| Formula | Symmetry | Case | Method | Result |
|---|---|---|---|---|
| GaCrSiO5 | Pnnm, orthorhombic | - | ML-DFT-r2SCAN | effective mass of electrons 3.7 mₑ |
| BeLa2O4 | Fd-3m, cubic | (100) facet | ML-DFT-r2SCAN | ionization potential (IP) 4.49 eV |